Estimated by a model fitted to DFT

According to surrogate HSE06, Li_Si–Mg_Si in beta-Si3N4 (remark: shallow levels aren't counted) has a transition level ε(+/0) measured from the VBM of 0.36 eV.